BaNbSbS6 (space group P312) by ML-HSE06 -> estimated E_gap 1.2 eV
YMnSbO (space group P4/nmm) by ML-r²SCAN and HSE06 -> high-frequency dielectric constant ε∞ 9
AlAsSe (space group No. 62) by ML-r²SCAN+rVV10 -> K0 27 GPa
ML GaS supported on ZrN(100) by ML-r²SCAN+rVV10 -> unrelaxed W_sep 1.5 J m⁻²
SrCdSbH (space group No. 156) by ML-r2SCAN -> G-modulus 25 GPa
Rh2GaSe (space group P21/c), (11-1) surface by ML-r2SCAN -> specific surface energy 1.1 J m⁻²
SrBiGaO4 (space group No. 11) by ML-r2SCAN (remark: without LO-TO splitting) -> top zone-centre optical mode 729 cm-1
In2SbS3 (space group No. 2), (010) face, from the bulk band edges by ML-HSE06 -> ionization potential 5.1 eV
Si0.61Al0.24Y0.12Ti0.03O1.15N0.45 glass by ML-r2SCAN (remark: a learned potential made the glass) -> E_form -2.5 eV atom⁻¹
MnCu2Zn8 (space group P-1), (100) surface by ML-r2SCAN -> E_vac − EF 4.4 eV
ZnGa4As4S (space group R3m), V on As's site by ML-HSE06 (remark: further charges may be stable) -> (0/-1) level relative to the valence band maximum 0.6 eV
TaCo2Rh (space group No. 46) by ML-r2SCAN -> G-modulus 97 GPa
TiCu2Ag (space group Fm-3m), (110) surface by ML-RPBE -> adsorption energy of atomic hydrogen at the GGA-RPBE level -0.5 eV
CuAg2Zn (space group No. 44) by ML-r2SCAN -> formation energy from the elements 0.0 eV atom⁻¹
BaDy2MnO5 (space group No. 62) by ML-r²SCAN+U -> mh* 18 mₑ
Ga2O3 (gallium oxide) (space group No. 12), Mg incorporated on the Ga sublattice by ML-r²SCAN with HSE06 band edges (remark: further charges may be stable) -> (+1/0) level relative to the valence band maximum 0.5 eV
I-42m Cu2HgSiTe4(110) on Fd-3m La2Zr2O7(110) by ML-r²SCAN+rVV10 (remark: this method failed a lab check) -> interface separation energy 0.5 J m⁻²
Y2O3-Ta2O5-SiO2 glass (molar ratio 31.2:28.8:40) by ML-r2SCAN (remark: a learned potential made the glass) -> E_form -3.3 eV atom⁻¹
Ni2In3/BAs(001) Schottky contact by ML-r2SCAN -> interfacial energy 0.9 J m⁻²
amorphous Ti1O1.22N0.52 on monolayer MoS2 by ML-r²SCAN with hybrid band edges (remark: a learned potential made the glass; this method failed a lab check) -> CBO (Ti1O1.22N0.52 minus MoS2) 0.3 eV
Ta3Hf/a-Al2O3 gate stack by ML-r2SCAN (remark: a learned potential made the glass) -> rigid work of separation 3.4 J m⁻²
SiB4As3 (space group I-42m), (100) surface by ML-r²SCAN+rVV10 -> E_vac − EF 5.0 eV
Pd7AlSb2 (space group No. 139) by ML-r2SCAN -> estimated E_gap 0.0 eV
La11Sc (space group No. 123) by ML-r2SCAN -> estimated E_gap 0.0 eV